Surrogate-model predictions

trigonal germanium dioxide (10-10) on top of trigonal magnesium iodide (0001) / surrogate r2SCAN+rVV10 / work of separation: 0.22 J/m²
tetragonal TiAlN2(001) [rock salt (100)] on top of cubic scandium fluoride (110) / surrogate r2SCAN+rVV10 (remark: this method failed a lab check: work of separation) / work of separation: 1.19 J/m²
tetragonal CoPt(001) on top of rhombohedral Ba3As2O8(01-12) / surrogate r2SCAN+rVV10 (remark: this method failed a lab check: work of separation) / work of separation: 0.82 J/m²
Fddd TiSi2(111) on Pa-3 PdSb2(111) / surrogate r2SCAN+rVV10 / work of separation: 2.37 J/m²
copper(111)/Ta-ended tantalum nitride (10−12) (tungsten carbide type) / surrogate r2SCAN+rVV10 (remark: this method has passed no lab check, and failed one on pairs that react) / work of separation: 3.73 J/m²
hexagonal molybdenum monocarbide (10-10) on top of L10 NbIr(100) / surrogate r2SCAN+rVV10 / work of separation: 5.5 J/m²
P4/mmm TlAlF4(001) on I222 Ag2BaSnSe4(001) / surrogate r2SCAN+rVV10 / work of separation: 0.33 J/m²
B20 PdGa(110) on top of cubic silver phosphate (110) / surrogate r2SCAN+rVV10 (remark: this method failed a lab check: work of separation) / work of separation: 1.98 J/m²
C2/c Pd5B2(100) on Pcca BiGaO3(010) / surrogate r2SCAN+rVV10 (remark: this method failed a lab check: work of separation) / work of separation: 1.28 J/m²
tetragonal Hf2Ge(112) on top of orthorhombic lanthanum gallate (110) / surrogate r2SCAN+rVV10 (remark: this method failed a lab check: work of separation) / work of separation: 2.59 J/m²
cubic YPt3(100) on top of D8m pentavanadium trisilicide (100) / surrogate r2SCAN+rVV10 / work of separation: 5.12 J/m²
tetragonal titanium trialuminide (001) on top of orthorhombic ZrPtGe(001) / surrogate r2SCAN+rVV10 / work of separation: 3.79 J/m²
Pm-3m ZrRh3(100) on Im-3m W(111) / surrogate r2SCAN+rVV10 / work of separation: 5.24 J/m²
P63mc AlN(11-20) on R3c BiAlO3(11-20) / surrogate r2SCAN+rVV10 / work of separation: 2.43 J/m²
rhombohedral gallium oxide (10-11) on top of cubic potassium hexachloropalladate(IV) (100) / surrogate r2SCAN+rVV10 / work of separation: 0.33 J/m²
hcp osmium(10-10) on top of orthorhombic ditungsten carbide (101) / surrogate r2SCAN+rVV10 / work of separation: 5.24 J/m²
Pm-3m PaIr3(110) on P6/mmm MgB2(10-10) / surrogate r2SCAN+rVV10 / work of separation: 4.71 J/m²
hexagonal magnesium(10-11) on top of rhombohedral barium titanate (11-20) / surrogate r2SCAN+rVV10 (remark: this method failed a lab check: work of separation) / work of separation: 1.26 J/m²
cubic yttrium dihydride (110) on top of cubic indium antimonide (110) / surrogate r2SCAN+rVV10 (remark: this method failed a lab check: work of separation) / work of separation: 1.15 J/m²
Fm-3m LaMg3(111) on P63/mmc Ru(10-11) / surrogate r2SCAN+rVV10 / work of separation: 3.37 J/m²
cubic TiIr3(100) on top of hexagonal vanadium aluminum carbide (0001) / surrogate r2SCAN+rVV10 / work of separation: 6.25 J/m²
tetragonal InGaP2(100) [zincblende (110)] on top of orthorhombic RuGa2(111) / surrogate r2SCAN+rVV10 / work of separation: 1.43 J/m²
fcc copper(111) on top of cubic LaRu2(111) / surrogate r2SCAN+rVV10 / work of separation: 2.51 J/m²
fcc rhodium(100) on top of orthorhombic SrSn(001) / surrogate r2SCAN+rVV10 / work of separation: 2.71 J/m²